Calculated results with some random noise added

With approximate DFT-HSE06, we obtain for F on O's site next to N on O's site in alpha-quartz GeO2 in P3121 (remark: F_O–N_O(0) has rearranged away from the named sites) an Eb (positive means attraction) for EF = Ev + Eg/2 of 1.91 eV.